Approximate values from a learned model for materials that may not exist (not first-principles results).

Formula; Symmetry; Case; Method; Remark; Result
SrGa4(112)/SrTiO3(100) interface; -; -; ML-r2SCAN+rVV10 with HSE06 band edges; this method failed a lab check; electron barrier 0.13 eV
Ir(001)/TaB(111) stack; -; -; ML-r2SCAN+rVV10; this method failed a lab check; work of separation 5.79 J/m²
NaBe4As3; R-3m; -; ML-r²SCAN; -; static dielectric constant 16.4
AgIn2AsS2; I-4m2; nitrogen incorporated on the sulfur sublattice (N_S); ML-r2SCAN+rVV10 with HSE06 band edges; further charges may be stable; transition level above valence band (0/-1) 0.50 eV
amorphous Sb14Te41Se45; -; -; ML-r2SCAN+rVV10; a learned potential made the glass; formation energy 0.02 eV/atom
Y3IrB7; Cmcm; -; ML-r²SCAN; -; bulk modulus 180 GPa
melt-quenched amorphous (In0.8La0.2)2O3; -; -; ML-r²SCAN; a learned potential made the glass; static dielectric constant 17.8
CuPd(110)/MgF2(101) stack; -; -; ML-r2SCAN+rVV10 with HSE06 band edges; -; electron barrier 3.60 eV